# Neural-network predictions

O4WZn2 (space group No. 113), neutral O monovacancy (V_{O}), in the oxygen-rich limit; ML-DFT-r2SCAN; formation energy E_f: 4.64 eV
Cmce BaB2Se6(001) on P-3m1 CaMg2Sb2(10-11); ML-r2SCAN+rVV10 with HSE06 band edges; valence band offset ΔE_v (positive if lower in the substrate): -2.00 eV
bilayer IrPS3; ML-r2SCAN+rVV10 (remark: this method failed a lab check); work of adhesion: 0.314 J m⁻²
(111)-oriented Ba5O11Ta2 surface (space group No. 63), from the bulk band edges; ML-DFT-r2SCAN; ionization energy: 3.69 eV
Mg4N8Si2TiZr (space group No. 82), diffusion of interstitial Mg, ion charge: 2, path: the easiest; ML-HSE06 on a learned potential's paths; activation barrier for hopping: 0.94 eV
CdHfN2 (space group No. 156), C substitutional on N (C_{N}); ML-DFT-HSE06 (remark: further charges may be stable); charge-state transition level (+1/0) referenced to the VBM: 0.37 eV
F12Ge4SrZn (space group No. 147); ML-DFT-HSE06; predicted band gap: 5.47 eV
(0001)-oriented Be3O4Pb surface (space group No. 190), from the bulk band edges; ML-DFT-HSE06; ionization energy: 5.55 eV